Rough figures, taken from calculations and perturbed at random

Crystal  Space group  Case  Method  Remark  Result
α-Al2O3  R-3c  Ge on Al's site next to Zr on Al's site  approximate HSE06  -  ε(0/-1) above the valence band maximum 6.89 eV
monoclinic HfO2  P21/c  C substituting for O paired with a S atom occupying an O site  approximate HSE06  a level of C_O–S_O may be missing  transition level above valence band (+1/0) 3.44 eV
zinc-blende SiC  -  B on C's site next to interstitial H  approximate HSE06  -  (+1/0) level measured from the valence band maximum 0.01 eV
wurtzite GaN  -  C_Ga-Si_Ga pair  approximate HSE06  at or just beyond a band edge in HSE06  (+1/0) level measured from the valence band maximum 3.18 eV